Estimates, from a fitted model

# ML-estimated atomic volume [Å³]; ML-estimated characteristic Debye temperature [K]; ML-estimated enthalpy of formation [eV/atom]; ML-estimated bulk modulus [GPa]; ML-estimated thermal conductivity [W/m·K]
Ca2C7S2O7: 15.1, 320, -1.2, 32.3, 2.93
Ba2Sn0.8P0.2O4: 16.6, 340, -2.8, 99, 1.46
KNb5S13: 22, 250, -1.1, 39.7, 1.95
TlGaS3: 25, 200, -0.58, 28.1, 0.95
Cu3SeClO3: 15.0, 230, -0.67, 44.6, 0.87
CaGd2Cr2Si2O11: 11.2, 590, -3.2, 167, 2.87
AlPH7V2NO5: 8.8, 540, -1.4, 71, 2.83
Y3GaSbAs3: 24, 300, -1.2, 75, 2.80
Sr3Tm2Br4O16: 15.5, 300, -1.6, 53, 1.22
MgMoO3F2: 13.6, 400, -2.7, 54, 2.54
tetragonal Ag3FeCl5 (I4/mcm): 22, 160, -0.8, 32.1, 0.52
GaH2NCl3: 18.5, 210, -0.9, 13.3, 1.21
Ce2ReO5: 14.1, 370, -3.1, 147, 3.07
rhombohedral Ba2NI (R-3m): 32, 160, -1.3, 36.4, 1.06
Al3GeSr2: 26, 330, -0.45, 50, 9.4
SrNd2CuO5: 14.0, 400, -3.0, 129, 2.29
GaTe2Pb2AuS3: 26, 150, -0.40, 37.2, 0.51
BaSi2NiO6: 13.0, 440, -2.9, 82, 2.77
CuNi6Ge6: 13.2, 380, -0.28, 150, 27.4
Si8H2Os3S2O8: 14.9, 370, -1.6, 79, 4.91
BaBH5Ru7O5: 10.5, 380, -0.9, 142, 4.92
KHgC3Br3O3: 23, 130, -0.9, 10.5, 0.94
RbLaCdTe3: 38, 140, -1.3, 18.6, 0.72
Co2Cu2H2S2O11: 10.6, 400, -1.3, 62, 2.45
P10H2Cl4I3NS2: 25, 170, -0.27, 11.9, 1.12
Ca2NiP2: 20, 380, -1.1, 65, 16.7
Cs4Rb6S13: 34, 160, -1.1, 15.7, 0.70
Y3W2: 25, 210, 0.06, 78, 4.94
CsBMnSi5O14: 13.8, 500, -2.9, 73, 2.81
Er2MgSi2: 21, 380, -0.74, 84, 17.0
NdZnAuS3: 21, 230, -1.3, 63, 0.88
CsKAs2O6: 17.9, 260, -1.8, 29.7, 1.59